Surrogate-model predictions

| Formula | System | Functional | Remark | Ε(+2/0) above the valence band maximum [eV] |
|---|---|---|---|---|
| 2H-AlN | H interstitial directly beside the Co_i defect | surrogate HSE06 | shallow levels aren't counted | 2.63 |